Estimated by a model fitted to DFT

With ML-predicted r2SCAN+rVV10, we obtain for SrAg5(10-10) [P6/mmm] on Li3Sb(100) [Fm-3m] (remark: this method failed a lab check: work of separation) a W_sep of 1.2 J/m².
With ML-predicted r2SCAN+rVV10, we obtain for Cmcm SrSn(010) on R-3m ScAlCO(10-11) (remark: this method failed a lab check: work of separation) a W_sep of 1.2 J/m².
Calculations on Ir2Si(010) [Pnma] on HfO2(010) [Pbca] with ML-predicted r2SCAN+rVV10 (remark: this method failed a lab check: work of separation) yield a W_sep of 1.9 J/m².
With ML-predicted r2SCAN+rVV10, we obtain for CuAu(110) [P4/mmm] on Ir2P(111) [Fm-3m] a W_sep of 3 J/m².
With ML-predicted r2SCAN+rVV10, we obtain for NbTe2(10-1) [C2/m] on Ba3SiO5(001) [I4/mcm] (remark: this method failed a lab check: work of separation) a W_sep of 0.7 J/m².
Calculations on CoGe(001) [C2/m] on Ta4AlC3(0001) [P63/mmc] with ML-predicted r2SCAN+rVV10 yield a W_sep of 4.3 J/m².
Calculations on Li(110) [Im-3m] on RhTe(10-11) [P63/mmc] with ML-predicted r2SCAN+rVV10 yield a W_sep of 1.9 J/m².
Calculations on TiO(001) [C2/m] on TiAl(101) [P4/mmm] with ML-predicted r2SCAN+rVV10 yield a W_sep of 2.6 J/m².
Calculations on YSi(001) [Cmcm] on PbTiO3(100) [P4mm] with ML-predicted r2SCAN+rVV10 (remark: this method failed a lab check: work of separation) yield a W_sep of 2 J/m².
Calculations on Cu(111) [Fm-3m] on TbMg(100) [Pm-3m] with ML-predicted r2SCAN+rVV10 yield a W_sep of 2.7 J/m².
Calculations on Ti2Se(100) [Pnnm] on Ag(111) [Fm-3m] with ML-predicted r2SCAN+rVV10 yield a W_sep of 2.2 J/m².
With ML-predicted r2SCAN+rVV10, we obtain for P6/mmm AlB2(10-12) on Fm-3m NiO(100) (remark: this method failed a lab check: work of separation) a W_sep of 1.9 J/m².
With ML-predicted r2SCAN+rVV10, we obtain for Fm-3m Ac(111) on R-3 CrGeTe3(0001) (remark: this method failed a lab check: work of separation) a W_sep of 1.5 J/m².
With ML-predicted r2SCAN+rVV10, we obtain for HfMo2(100) [Fd-3m] on ZrTe3(001) [P21/m] a W_sep of 2.3 J/m².
With ML-predicted r2SCAN+rVV10, we obtain for Ba3MgNb2O9(11-20) [P-3m1] on UO3(110) [Pm-3m] a W_sep of 1.7 J/m².
Calculations on TaSi2(10-10) [P6422] on TiGa3(101) [I4/mmm] with ML-predicted r2SCAN+rVV10 yield a W_sep of 3.1 J/m².
With ML-predicted r2SCAN+rVV10, we obtain for Y5Ge3(10-10) [P63/mcm] on CuAl(11-2) [C2/m] a W_sep of 2.8 J/m².
Calculations on TmMg(100) [Pm-3m] on ThGe(100) [Fm-3m] with ML-predicted r2SCAN+rVV10 yield a W_sep of 2.1 J/m².
With ML-predicted r2SCAN+rVV10, we obtain for YH2(110) [Fm-3m] on Na3As(10-10) [P63/mmc] (remark: this method failed a lab check: work of separation) a W_sep of 0.9 J/m².
With ML-predicted r2SCAN+rVV10, we obtain for TmTl(110) [Pm-3m] on HfPdSn(100) [F-43m] (remark: this method failed a lab check: work of separation) a W_sep of 2.2 J/m².
With ML-predicted r2SCAN+rVV10, we obtain for Mo5Si3(110) [I4/mcm] on K2Se(111) [Fm-3m] (remark: this method failed a lab check: work of separation) a W_sep of 0.5 J/m².
With ML-predicted r2SCAN+rVV10, we obtain for Fm-3m Au(110) on P42/mnm ZnF2(110) (remark: this method failed a lab check: work of separation) a W_sep of 0.5 J/m².
With ML-predicted r2SCAN+rVV10, we obtain for Pb2OClF(001) [Cmme] on PtAs2(100) [Pa-3] a W_sep of 0.7 J/m².
With ML-predicted r2SCAN+rVV10, we obtain for Po(100) [Pm-3m] on InPS4(100) [I-4] (remark: this method failed a lab check: work of separation) a W_sep of 0.3 J/m².
With ML-predicted r2SCAN+rVV10, we obtain for Pm-3m YbIn(110) on Fd-3m Si(110) (remark: this method failed a lab check: work of separation) a W_sep of 2.3 J/m².
With ML-predicted r2SCAN+rVV10, we obtain for Fm-3m TaC(100) on P63/mmc Dy(10-11) a W_sep of 2.8 J/m².
With ML-predicted r2SCAN+rVV10, we obtain for V2C(010) [Pbcn] on GdAlO3(110) [Pnma] (remark: this method failed a lab check: work of separation) a W_sep of 2.8 J/m².
Calculations on Cr2AlC(0001) [P63/mmc] on Co2FeAl(100) [Fm-3m] with ML-predicted r2SCAN+rVV10 yield a W_sep of 5.2 J/m².
With ML-predicted r2SCAN+rVV10, we obtain for Be(0001) [P63/mmc] on Mo(111) [Im-3m] a W_sep of 4.2 J/m².
With ML-predicted r2SCAN+rVV10, we obtain for the AgMg(110)–Sn-terminated SrSnO3(010) interface (remark: this method failed a lab check: a work of adhesion's change between two substrates) a W_sep of 2.1 J/m².
Calculations on V3Si(100) [Pm-3n] on Tc(10-10) [P63/mmc] with ML-predicted r2SCAN+rVV10 yield a W_sep of 5 J/m².
With ML-predicted r2SCAN+rVV10, we obtain for LiTl(110) [Pm-3m] on CuInSe2(101) [I-42d] (remark: this method failed a lab check: work of separation) a W_sep of 1.1 J/m².